# Surrogate-model predictions for materials that may not exist

Calculations on amorphous Sb22Te63Se15 with ML-r2SCAN+rVV10 (remark: a learned potential made the glass) yield a formation energy of 0.02 eV/atom.
With ML-r2SCAN+rVV10, we obtain for 37.1Al2O3-24.2Ta2O5-38.7SiO2 glass (mol%) (remark: a learned potential made the glass) a formation energy of -3.05 eV/atom.
With ML-r2SCAN+rVV10, we obtain for amorphous Sc30Ta26La23Ti21 oxide (remark: a learned potential made the glass) a formation energy of -3.52 eV/atom.
With ML-r2SCAN+rVV10, we obtain for 64GeO2-14.3Ga2O3-21.7ZrO2 glass (mol%) (remark: a learned potential made the glass) a formation energy of -2.13 eV/atom.
Calculations on 59.9GeO2-27.1TiO2-13Ta2O5 glass (mol%) with ML-r2SCAN+rVV10 (remark: a learned potential made the glass) yield a formation energy of -2.40 eV/atom.
Calculations on amorphous Zn71Si16Pb13 oxide with ML-r2SCAN+rVV10 (remark: a learned potential made the glass) yield a formation energy of -1.90 eV/atom.
Calculations on Si48Sb12Te40 glass with ML-r2SCAN+rVV10 (remark: a learned potential made the glass) yield a formation energy of 0.09 eV/atom.
Calculations on amorphous Si62C28Ti10 oxynitride with 55% N with ML-r2SCAN+rVV10 (remark: a learned potential made the glass) yield a formation energy of -1.71 eV/atom.